Al3Si2Sb2P6 (Pbam) was studied in ML-r2SCAN+rVV10, where its highest phonon frequency equals 522 cm-1.